Surrogate-model predictions for known or invented materials (not simulated directly):

Formula  Symmetry  Case  Method  Cutoff frequency for 50% of the phonon heat transport [cm⁻¹]
BaCaB2O5  P21/c  at 300 K  ML-r²SCAN+U  44
orthorhombic LiBeH<sub>3</sub>  Pnma, orthorhombic  for T = 300 K  ML-r²SCAN  101
monoclinic ScYO<sub>2</sub>Se  P2<sub>1</sub>/m, monoclinic  for T = 300 K  ML-r²SCAN  66
cubic Na<sub>8</sub>SiSb<sub>4</sub>  Fd-3m, cubic  for T = 300 K  ML-r²SCAN+rVV10  27
GdGeBr7  P21/c  at 300 K  ML-r²SCAN  18
Li2InNi4AsO9  P21  at 300 K  ML-r²SCAN+U  66
GdNi2BTa2O10  P21/m  at 300 K  ML-r²SCAN+U  56
trigonal Sn<sub>4</sub>Co<sub>2</sub>O<sub>9</sub>  P-3c1, trigonal  for T = 300 K  ML-r²SCAN+U  56